Estimates, from a fitted model

# ML-estimated energy gap [eV]
As2Se2.4O0.6 | 1.83
HfBr4 (hafnium tetrabromide) | 4.01
Na4BaAs2S6 | 2.76
MgZn0.02Be1.98As2 | 1.36
Pb3Te2WS10 | 1.44
Hg3Na2Ge2Se8 | 2.02
GeO0.02Te0.98 (space group #160) | 0.65
Sn3S4Cl | 1.42
LaB0.25Al0.75S3 | 2.93
In0.57Ga0.43As | 0.72
Pd2Rb6Se5 | 1.52
CeCuS3 | 1.23
YCaIO2 | 5.11
AgSn0.2Sb0.8Se2 | 0.79
Cs3Br0.12N3.88H12F3 | 6.13
Ge2H7BrN4O | 4.47
Ga1.84Fe0.16O3 | 3.92
Sr2Ge0.9Sn0.1S4 | 2.98
KLaSiO4 (space group P21) | 6.72
Co2.92In0.08O4 | 1.46
AlAs2F9 | 6.25
Mn0.71Cu0.29O (space group #186) | 1.81
SbS | 1.29
Sr3Li3.76Na0.24Ge2N6 | 2.86
K5Mg9B7O21F2 | 6.35
CeBi3S6 | 0.69
CdMnWO6 | 2.36
BaMn0.5Cd1.5As2 (space group #164) | 0.59
Zn0.1Mn0.9Ga2Se4 | 2.53
PbO0.81Se0.19 | 1.48
LaCsGeSe4 | 2.54
Cu2AsNF6 | 3.01